Surrogate-model predictions

With estimated HSE06, we obtain for interstitial Cl paired with the Nb_In substitutional defect at nearest-neighbour distance in cubic InP in F-43m (remark: shallow levels aren't counted) a transition level below conduction band (+1/0) of 0.4 eV.

With ML-predicted HSE06, we obtain for a nearest-neighbor pair of a Li atom at an interstitial site and interstitial C in germanium (remark: shallow levels aren't counted) a charge transition level (0/-1) below the conduction band minimum of 0.02 eV.